Predictions of a model fitted to DFT for known or invented materials:

CsK₂CdCl₅ in Immm, #71 / ML-r²SCAN+rVV10 / energy distance from the lowest conduction band to the next 1.5 eV
strontium orthostannate in Pba2, #32 / ML-r2SCAN meta-GGA / energy distance from the lowest conduction band to the next 0.7 eV
Sc₂AgGaTe₅ in Cmc2₁, #36 / ML-r²SCAN+rVV10 / energy distance from the lowest conduction band to the next 0.0 eV
RbEr2Ir3Se5 in Cmcm / ML-r2SCAN meta-GGA / energy distance from the lowest conduction band to the next 0.1 eV
K₂TcI₂Br₄ in C2/m, #12 / ML-r²SCAN+rVV10 / energy distance from the lowest conduction band to the next 0.1 eV
Sr4InNbO8 in P21/c / ML-r2SCAN meta-GGA / energy distance from the lowest conduction band to the next 0.0 eV
HgBeSe₂ in Cm, #8 / ML-r2SCAN meta-GGA / energy distance from the lowest conduction band to the next 1.5 eV
ZnSbCl₇ in C2/c, #15 / ML-r²SCAN+rVV10 / energy distance from the lowest conduction band to the next 0.2 eV
Li₂GaBO₄ in I4̄, #82 / ML-r2SCAN meta-GGA / energy distance from the lowest conduction band to the next 2.7 eV
C₁₈H₅₄Zn₂P₂Si₄ in P1̄, #2 / ML-r²SCAN+rVV10 / energy distance from the lowest conduction band to the next 0.5 eV
AuVO3 in Pmc21 / ML-r2SCAN meta-GGA / energy distance from the lowest conduction band to the next 0.1 eV
AlH₂Cl₃ in Cmcm, #63 / ML-r²SCAN+rVV10 / energy distance from the lowest conduction band to the next 0.4 eV
zinc orthotellurate in P2₁/c, #14 / ML-r2SCAN meta-GGA / energy distance from the lowest conduction band to the next 2.3 eV
strontium thioaluminate in Cmcm, #63 / ML-r2SCAN meta-GGA / energy distance from the lowest conduction band to the next 0.2 eV
K₉Mg₂CdBr₁₅ in I4/mcm, #140 / ML-r2SCAN meta-GGA / energy distance from the lowest conduction band to the next 0.7 eV
GaSiS₃ in P3̄1m, #162 / ML-r²SCAN+rVV10 / energy distance from the lowest conduction band to the next 0.8 eV